ML estimates for possibly hypothetical materials:

According to ML-r2SCAN meta-GGA, Y2MgAu3Sb4 (No. 115) has a predicted energy gap of 0.00 eV.

According to ML-r²SCAN+rVV10, La2Sc2O5 (Imma) has a predicted energy gap of 0.00 eV.

At the ML-r2SCAN meta-GGA level, Hf5Mn3Ge (No. 193) shows a predicted energy gap of 0.00 eV.

According to ML-r2SCAN meta-GGA, Lu2Nb2C3 (No. 12) has a predicted energy gap of 0.00 eV.